Surrogate-model predictions (not simulated directly)

| formula | space group | system | method | ionization potential [eV] |
|---|---|---|---|---|
| Y4Ta2O11(101) slab | P-1 | from the bulk band edges | ML-r²SCAN | 6.80 |